Estimates for ideal, clean interfaces

At the ML-r2SCAN+rVV10 level, a hexagonal Nb3Se4(10-10)/rhombohedral KTbS2(0001) junction (remark: this method failed a lab check: work of separation) shows an ideal work of separation (W_sep) of 0.4 J/m2.
At the ML-r2SCAN+rVV10 level, an orthorhombic ZrSi2(010)/monoclinic V2O5(001) junction (remark: this method failed a lab check: work of separation) shows an ideal work of separation (W_sep) of 2.8 J/m2.
At the ML-r2SCAN+rVV10 level, a cubic PaIr3(111)/rhombohedral ZnSnF6(01-12) junction (remark: this method failed a lab check: work of separation) shows an ideal work of separation (W_sep) of 1.1 J/m2.
At the ML-r2SCAN+rVV10 level, an orthorhombic Co2Si(101)/hexagonal C(0001) junction shows an ideal work of separation (W_sep) of 0.8 J/m2.
According to ML-r2SCAN+rVV10, an orthorhombic V6Si5(011)/tetragonal ZnF2(110) junction (remark: this method failed a lab check: work of separation) has an ideal work of separation (W_sep) of 1.3 J/m2.
At the ML-r2SCAN+rVV10 level, a cubic V(100)/tetragonal ZnIn2Te4(100) junction (remark: this method failed a lab check: work of separation) shows an ideal work of separation (W_sep) of 1.9 J/m2.
At the ML-r2SCAN+rVV10 level, a tetragonal Ca4Bi2O(001)/cubic AlSb(110) junction shows an ideal work of separation (W_sep) of 0.4 J/m2.
According to ML-r2SCAN+rVV10, an orthorhombic ZrGe(010)/hexagonal C(0001) junction has an ideal work of separation (W_sep) of 0.7 J/m2.